In place of calculations or measurements, all entries below give a machine-learned model's estimate of what the named method would yield. Some random noise has been added.

Density functional theory with ML-r2SCAN puts the segregation energy per dopant atom for an interface between WSi2 (MoSi2 type) and SiGe(110) containing As substituting for Si (remark: an idealized interface) at -0.89 eV.
With ML-HSE06, the binding energy for the nearest-neighbour pair of the Sc_i defect and one Al atom in place of a host Mo atom in bulk 2H-MoS2 (remark: all defects neutral) is 1.8 eV.
Next is Li at a site normally held by Si in the first coordination shell of a single Si vacancy in SiGe (F-43m), where ML-HSE06 puts the neutral-state binding energy at 1.8 eV.
The table lists the ML-r2SCAN work of separation (relaxed, with the impurity staying on whichever surface gives the lower energy) for a film of Tl(0001) on PtSi(011) (MnP structure) with 3.4e14 Cl atoms per square centimetre at the interface (remark: not checked against measurements) as about 0.6 J/m².
Modelling an interface holding S at an areal density of 7.2 nm^-2 between NiAl(110) and CoSi2(111) (fluorite structure) (remark: not checked against measurements) with ML-r2SCAN, one finds that the work of separation after relaxation is 0.4 J/m².
Note that the ML-HSE06 defect binding energy (pair and separate parts all uncharged, positive means bound) for the Se-on-O substitution and the Pt-on-Al substitution side by side in α-Al2O3 is about 1.5 eV.
Result for Ru at an interstitial site at the boundary between Ge(111) and a film of Hf5Si3 (remark: an idealized interface), ML-r2SCAN level, best-site segregation energy: -2.93 eV.
As for the Cu(111)/Ru-ended RuSi(111) (caesium chloride structure) boundary decorated with 2.0 H atoms per square nanometre (remark: not checked against measurements), the relaxed work of separation (impurity left on the energetically preferred surface) with ML-r2SCAN comes out at 2.52 J/m².
